In addition, the ML-estimated bandgap of Mg0.91Mn0.09SiN2 is 4.22 electronvolts.
% Cs2S3O10: ML-estimated formation enthalpy = -1.80 eV/atom